| crystal | functional | unrelaxed W$_{sep}$ [J/m^2] |
|---|---|---|
| Pd(100)/ML SnS junction | ML-r²SCAN+rVV10 | 2.48 |
| Sn(101)/ML h-BN junction | ML-r²SCAN+rVV10 | 0.27 |